Machine-learning estimates, not calculations

{"compound": "SrTiO3", "system": "Ni(i)^+1, tetragonal", "method": "ML-estimated r2SCAN", "rate-limiting migration barrier [eV]": 1.66}
{"compound": "4H-SiC", "system": "Ti(i)(+1)", "method": "estimated r2SCAN", "activation energy for migration [eV]": 2.92}
{"compound": "LaAlO3", "space_group": "R-3c", "system": "Cr in interstitial configuration in the +2 charge state, rhombohedral", "method": "ML-predicted r2SCAN", "migration barrier [eV]": 1.6}
{"compound": "TiO2", "system": "substitutional Y on the Ti sublattice diffusing with a Ti vacancy in charge state -5, rutile", "method": "surrogate r2SCAN", "hopping barrier for long-range diffusion [eV]": 1.98}
{"compound": "ZrSiO4", "system": "In(i) with charge +1, zircon-type", "method": "estimated r2SCAN", "kinetic barrier to long-range diffusion [eV]": 0.18}
{"compound": "Ga2O3", "space_group": "C2/m", "system": "Nb on Ga moving with a neighbouring V_Ga, q = -3, β-phase", "method": "ML-predicted HSE06", "rate-limiting migration barrier [eV]": 2.51}
{"compound": "LiTaO3", "system": "interstitial Fe with charge 0, rhombohedral", "method": "surrogate HSE06", "migration energy [eV]": 0.88}
{"compound": "ZnSe", "space_group": "F-43m", "system": "migration of interstitial Ge, zinc-blende, charge +2", "method": "ML-predicted HSE06", "migration barrier [eV]": 1.16}